# Properties predicted by machine learning for known or invented materials

## TiAl-terminated Ti3AlN(001)/Pt(111) interface
ML-r2SCAN+rVV10 results
remark: this method failed a lab check
work of separation (WoS): 5.18 J/m2

## K3VO3S [No. 11], Si(V)
ML-r2SCAN with HSE06 band edges results
remark: further charges may be stable
acceptor level (0/-1) above E_v: 1.29 eV

## SrAl2ZrO6 [No. 15], Br(O), at the allowed chemical potentials that minimize its formation energy
ML-r2SCAN with HSE06 band edges results
remark: further charges may be stable
formation energy ΔE_f with the Fermi level at the center of the bandgap: 0.75 eV

## Sr3Zn3Al [No. 12]
ML-r²SCAN results
bare plasma frequency ω_pl: 2.84 eV

## K3RbCe3Pa2S11 [No. 1]
ML-r2SCAN+rVV10 results
remark: without LO-TO splitting
maximum zone-center phonon frequency (no LO-TO splitting): 309 cm-1

## Zn3GaN3 [No. 14], neutral V(N), nitrogen chemical potential at its upper limit
ML-r²SCAN results
formation energy: 0.94 eV

## ScCrO3 [No. 15], (100) facet
an ML model of the study of adsorption in HSE06+D4 (starting from r2SCAN's structures) results
O* adsorption energy ΔE_ads (hybrid DFT, HSE06+D4): 1.92 eV

## Li6Nb4Mn5H30 [Imm2]
ML-r²SCAN results
estimated bandgap: 0.00 eV